# Neural-network predictions

Compound & Symmetry & System & Method & Remark & Result \\
\hline
tetragonal Au2Sr3 & P4/mbm & (110) surface & ML-r2SCAN & - & surface energy 0.56 J/m2 \\
orthorhombic CuHg2InS4 & Pmn2_1 & Mg_In defect & ML-r2SCAN with HSE06 band edges & further charges may be stable & transition level above valence band (0/-1) 0.01 eV \\
Mg (10-10) (P6_3/mmc) deposited on ZrRh3 (100) (Pm-3m) & - & - & ML-r2SCAN+rVV10 & this method failed a lab check & work of separation 3.65 J/m² \\
rhombohedral HfO6Pb2Ti & R3m & Fe_Hf defect & ML-HSE06 & further charges may be stable & transition level above valence band (+1/0) 0.40 eV \\
rhombohedral CoF6Zr & R-3m & - & ML-r2SCAN & - & electron effective mass 21.4 m_e \\
orthorhombic Ag14AsBiSr & Amm2 & (120) surface & ML-RPBE & - & adsorption energy of N by RPBE 1.46 eV \\
PbTiO3/KNbO3 on NaNbO3(001) & - & - & an ML model of a dielectric-dependent hybrid with spin–orbit coupling & this method failed a lab check & electron barrier from the first layer into the second -0.59 eV \\
tetragonal Ag8Al4Sr & I4/mmm & - & ML-r2SCAN, from the Fermi surface & - & mean plasma frequency 5.05 eV \\
WB2 on AlSb(001) & - & - & ML-r2SCAN & - & interface energy 1.58 J/m² \\
hexagonal La & P6_3/mmc & dilute limit of Sc doping & ML-r2SCAN & - & heat of solution from its element 0.28 eV \\
a-SiO2/(Mo,Yb)Ox/a-HfO2 (Mo:Yb = 75:25 in the interlayer) & - & - & ML-r2SCAN & a learned potential made the glass; this method failed a lab check; the HfO2 is largely crystalline & threshold shift -0.181 V \\
rhombohedral CsInO2 & R-3m & interstitial cesium diffusion, ion charge: 1, path: the easiest & ML-r2SCAN on a learned potential's paths & - & migration barrier 0.11 eV \\